Surrogate-model predictions

bixbyite Y2O3, Mn at an interstitial site and Fe at a site normally held by Y on neighbouring sites by surrogate HSE06 (remark: shallow levels aren't counted) -> (+4/+3) level measured from the valence band maximum 0.63 eV
monoclinic HfO2, single Cu interstitial with the Ni interstitial as its nearest neighbour by ML-predicted HSE06 (remark: shallow levels aren't counted) -> E(+3/+2) − E_VBM 2.2 eV
diamond cubic Si (Fd-3m), Ga in place of one Si atom beside a B_Si substitution by estimated HSE06 (remark: shallow levels aren't counted) -> transition level above valence band (0/-1) 0.21 eV
cubic Sc2O3 (Ia-3), Ba_Sc substitutional defect immediately neighbouring a single La atom replacing Sc by estimated HSE06 (remark: shallow levels aren't counted) -> 0/-1 thermodynamic level (from VBM) 1.09 eV
rutile TiO2 (P42/mnm), one Mg atom in place of a host Ti atom as a nearest neighbour of Ca substituting for Ti by ML-HSE06 (remark: shallow levels aren't counted) -> 0/-2 level, VBM-referenced 0.53 eV
wurtzite AlN, H_i-N_i complex by ML-HSE06 (remark: shallow levels aren't counted) -> transition level for -2/-4 relative to the VBM 5.58 eV
Hf0.5Zr0.5O2 in hafnia's polar orthorhombic form, with Hf and Zr in alternate (001) planes, Ge on the Hf site paired with Ti on the Zr site by ML-estimated HSE06 (remark: shallow levels aren't counted) -> -3/-4 thermodynamic level (from VBM) 5.42 eV
4H-SiC, Ca occupying one C site immediately neighbouring the V_Si defect by ML-HSE06 (remark: shallow levels aren't counted) -> transition level for +2/+1 relative to the VBM 0.76 eV
diamond, single N atom replacing C with a single Cu interstitial as its nearest neighbour by surrogate HSE06 (remark: shallow levels aren't counted) -> +1/0 level relative to the VBM 1.8 eV
alpha-Al2O3, substitutional Zr on the Al site immediately neighbouring an interstitial Co atom by ML-HSE06 (remark: shallow levels aren't counted) -> ε(0/-1) − E_V 6.96 eV
α-quartz SiO2 (P3221), As at an O site next to Mg replacing a Si atom by ML-estimated HSE06 (remark: shallow levels aren't counted) -> +1/0 thermodynamic level (from VBM) 3.52 eV